ML estimates for known or invented materials.

Crystal & Symmetry & Method & Remark & Result \\
\hline
amorphous As$_{62}$Te$_{30}$Se$_8$ & - & ML-r2SCAN+rVV10 & a learned potential made the glass & density 5.10 g/cm^3 \\
Sm4Co2Sb2O13 & P-1 & ML-DFT-HSE06 & - & formation energy -2.53 eV per atom \\